1. a-HfO₂–Re₃Mo interface: ML-r2SCAN (remark: a learned potential made the glass; this method failed a lab check) effective workfunction Φ_eff 3.99 eV